Surrogate-model predictions

ML-HSE06 gives an interstitial Co atom next to substitutional F on the O site in zircon-type ZrSiO4 a complex binding energy for total charge +2 of -0.18 eV.

ML-estimated HSE06 predicts that a complex of germanium replacing a gallium atom and a W_Ga substitution in wurtzite GaN has an energy released by the reaction Ge_Ga(+1) + W_Ga(+3) → Ge_Ga–W_Ga(+4) of -1.45 eV.

surrogate HSE06 predicts that a complex of substitutional B on the Si sublattice and Pd in place of one Si atom in beta-SiC has a binding energy of the 0 complex of 0.65 eV.

ML-estimated HSE06 gives C occupying one Si site adjacent to Se occupying one Ge site in zinc-blende SiGe (an ordered alloy) a binding energy (attraction positive) for C_Si(0) + Se_Ge(+1) → C_Si–Se_Ge(+1) of 0.47 eV.

ML-HSE06 gives a single Ti atom replacing Hf next to the As-on-O substitution in baddeleyite-type HfO2 a fixed-charge binding energy (q = +1) of 0.97 eV.

ML-estimated HSE06 predicts that C at a site normally held by N as a nearest neighbour of Mg occupying one Si site in β-Si3N4 has a binding energy in the neutral charge state of 1.87 eV.

ML-estimated HSE06 gives one Ag atom in place of a host In atom paired with substitutional Sn on the Ga site at nearest-neighbour distance in crystalline InGaZnO4, with Ga and Zn ordered in rows a binding energy of the +1 complex of 0.11 eV.

surrogate HSE06 predicts that one Ti atom in place of a host Zn atom immediately neighbouring the Zn monovacancy in zinc-blende ZnSe has a binding energy with the Fermi level at the conduction band's bottom of 0.13 eV.

ML-predicted HSE06 predicts that the Ag_Zn-Cr_i complex in wurtzite ZnO has an energy released by the reaction Ag_Zn(-1) + Cr_i(+2) → Ag_Zn–Cr_i(+1) of 1.71 eV.

surrogate HSE06 predicts that a complex of Cu on the Ga site and a Ge atom occupying a Ga site in zinc-blende GaAs (F-43m) has a complex binding energy with E_F at the conduction band's bottom of 0.58 eV.

ML-estimated HSE06 predicts that the Cr_i-Cu_i pair in sapphire (Al2O3) has a binding energy, neutral complex from neutral partners of 1.74 eV.

ML-estimated HSE06 predicts that In substituting for W paired with a Si_W substitution in bulk 2H-WS2 has a binding energy (positive if they attract) (In_W(-2) + Si_W(-1) → In_W–Si_W(-3)) of -0.52 eV.

surrogate HSE06 predicts that the first-neighbour pair formed by the Sn_Al substitutional defect and a single W atom replacing Al in wurtzite AlN has a binding energy, neutral complex from neutral partners of 0.96 eV.

surrogate HSE06 gives the La_Ga-Si_Ga pair in 3C-GaP a binding energy of the complex formed via La_Ga(0) + Si_Ga(+1) → La_Ga–Si_Ga(+1) of 0.16 eV.

surrogate HSE06 predicts that the Y-on-Ca substitution with one Ga atom in place of a host F atom as its nearest neighbour in CaF2 (Fm-3m) has a binding energy of the -2 complex of 0.61 eV.

ML-estimated HSE06 predicts that a Ni atom at an interstitial site beside Ca at a Si site in orthorhombic Si2N2O has a binding energy of the complex formed via Ca_Si(-2) + Ni_i(0) → Ca_Si–Ni_i(-2) of 0.59 eV.